Estimates, from a fitted model

# ML-estimated transverse sound velocity [km/s]; ML-estimated Debye temperature Θ_D [K]; ML-estimated α_L [10⁻⁶/K]
Ba0.7Sr0.3Si2: 2.8 320 12.5
MgTiNi2Re2 (No. 216): 2.8 348 8.9
Ti3Ga2Ge: 3.5 437 11.0
Sr0.05Ca0.95H4SO6: 2.6 384 21.5
Co0.97Ge0.03: 3.0 449 12.9
Zn0.74Fe0.18Mg0.0768Ca0.0032Al1.99O4: 4.8 754 6.5
Sr(AgO)2: 1.9 238 15.3
Sr8Ga16Sn30: 1.9 206 15.9
Ca2GeH2Mn3O11: 3.7 528 11.2
Sr0.3SiMn2.7: 3.5 439 14.2
SiCdSeO: 2.0 225 10.0
Ba6GeIn2Se11: 1.9 191 14.6
Zn0.666Mn0.074Fe0.18Mg0.08Al1.99O4: 4.8 747 6.4
BeGa2O4 (No. 62): 4.4 678 7.8
Ta0.4In0.6B2: 3.9 516 7.6
Ba0.92Sn9.97Ni4Sb2.03: 2.3 251 14.7
CrAgTe2: 1.6 143 11.4
RbC: 1.6 163 28.9
Pt0.6Cu0.4: 2.1 299 10.8
Ga6SbAs5: 2.8 324 6.2
Se0.8Te0.2: 1.6 157 27.8
Hg3Si2Te6: 1.3 130 16.2
TiIn3 (No. 139): 2.4 282 15.7